{"compound": "P-3m1 TiSe2(0001) on P4mm BaTiO3(100)", "method": "ML-r2SCAN+rVV10 with HSE06 band edges", "remark": "this method failed a lab check", "φBn [eV]": 1.95}
{"compound": "Sn4GeSe5", "space_group": "Pnma", "method": "ML-HSE06", "optical permittivity ε_opt": 15.0}